Values estimated by a neural network for materials that may not exist.

tetragonal InGaP₂(112) [zincblende (110)]/monoclinic tantalum pentoxide (100) junction | ML-r2SCAN+rVV10 with HSE06 band edges | band offset VBM(film) − VBM(substrate): 3.2 eV
cubic sodium bromide (100)/ferroelectric orthorhombic zirconia(210) junction | ML-r2SCAN+rVV10 with HSE06 band edges | band offset VBM(film) − VBM(substrate): 0.4 eV
I-42d ZnSiAs2(101) on P4/nmm BaHfN2(001) | ML-r2SCAN+rVV10 with HSE06 band edges | band offset VBM(film) − VBM(substrate): -0.3 eV
cubic gallium arsenide (110)/orthorhombic strontium carbonate (100) junction | ML-r2SCAN+rVV10 with HSE06 band edges | band offset VBM(film) − VBM(substrate): 3.5 eV